Estimates, from a fitted model

Columns: ML-estimated Debye temperature [K]; ML-estimated enthalpy of formation [eV/atom]
Ca6ScSi3AgGe | 366, -0.64
Sr2CuW0.45Te0.55O6 [I4/m, no. 87] | 394, -2.31
BPt2 | 255, -0.21
O4Mn2W8 | 299, -0.66
La3Hf8B6 [Fmmm, no. 69] | 300, -0.48
NiGa5 | 329, -0.20
Ga3Re7 [I-43m] | 314, -0.07
SeS3 | 168, 0.00
LaAsN2O | 380, -1.38
NdInPt | 204, -0.99
BaCa2O3 [Immm, no. 71] | 444, -3.14
La6Sc18VPt4 | 221, -0.45
InSi3CN | 554, -0.22
Nb4.77Se0.1Te3.9 | 256, -0.47
Ti1.57Zr3.43Sn3 | 315, -0.66
Eu3Sb5Te | 178, -1.03